| Compound | Space group | Case | Theory | Result |
|---|---|---|---|---|
| K$_{2}$Se(110) (Fm$\bar{3}$m) covered by SiO$_{2}$(100) (P4$_{1}$2$_{1}$2) | - | - | ML-r2SCAN+rVV10 | minimum atom–atom distance between film and substrate 2.23 Å |
| V$_{2}$LuO$_{5}$ | No. 55 | - | ML-r2SCAN+U and HSE06 | wavenumber of the most intense infrared band 507 1/cm |
| In2SiSe | I-42d | (103) surface | ML-r2SCAN+rVV10 | directionally averaged tensile surface stress 0.49 N/m |
| Zr$_{3}$O$_{3}$N$_{2}$ | No. 2 | T = 300 K | ML-r2SCAN | phonon thermal diffusivity 5.1 mm²/s |
| Ba3Ga8SnHg6O12F28 | C2/m | - | ML-r2SCAN | E$_{b}$ (electron polaron) 164 meV |
| TiReSnO6 | P312 | - | ML-r2SCAN | max. atomic moment 1.28 μ_B |
| ZrHSeI | No. 160 | - | ML-r2SCAN + spin-orbit coupling | conduction-band spin splitting 33.8 meV |
| tricalcium disilicate | No. 46 | - | ML-r2SCAN | F$_{vib}$(298 K) 57 meV/atom |